Estimated by a model fitted to DFT

Calculations on Ag on the Ga site paired with a Ga vacancy in the +1 charge state in zinc-blende GaSb with ML-predicted r2SCAN yield a migration enthalpy of 1.4 eV. Calculations on interstitial Ni carrying total charge +1 in GaN (P63mc) (wurtzite) with ML-estimated r2SCAN yield a hopping barrier for long-range diffusion of 0.83 eV. With ML-HSE06, we obtain for the Co interstitial with charge +1 in SiGe, ordered as zinc blende (the real alloy is random) an activation energy for migration of 0.65 eV. With ML-r2SCAN, we obtain for Zr interstitial in charge state +4 in BeO (P63mc) (wurtzite) a migration barrier of 2.84 eV. With ML-estimated r2SCAN, we obtain for the 0 state of Zn_C–V_C pair in 4H-SiC a migration energy of 4.76 eV. With ML-predicted r2SCAN, we obtain for In migration by the interstitial mechanism in ZnTe (F-43m) (zinc-blende, charge +1) a migration energy of 1.12 eV. Calculations on Si atom at an interstitial site carrying total charge -2 in AlAs (F-43m) (zinc-blende) with ML-r2SCAN yield a migration barrier of 0.89 eV. With surrogate r2SCAN, we obtain for Mg on the Si site paired with a Si vacancy in NiSi (orthorhombic) a migration barrier of 1.95 eV. With ML-r2SCAN, we obtain for Ru in interstitial configuration, q = +2 in WSe2 (bulk 2H) a long-range migration barrier of 1.53 eV. Calculations on I_Te–V_Te pair with charge +3 in zinc-blende CdTe with surrogate r2SCAN yield a hopping barrier for long-range diffusion of 1.28 eV. Calculations on Nb migration by the vacancy mechanism in Y2O3 (Ia-3) (bixbyite, on Y's site, paired with a vacancy of Y, charge -1) with ML-estimated r2SCAN yield a migration barrier of 3.35 eV. Calculations on interstitial Cr diffusion in LaAlO3 (R-3c) (rhombohedral, charge 0) with ML-r2SCAN yield a rate-limiting migration barrier of 1.27 eV.